Output of a DFT surrogate for possibly hypothetical materials

When Ni1 Ti1 Zn4 (space group F-43m) is calculated with ML-r2SCAN, the elastic shear modulus is 67 GPa.
We ran ML-r2SCAN with HSE06 band edges on Os in contact with ZnO (000-1) (remark: this method failed a lab check) and found that its φ_Bn is 0.1 eV.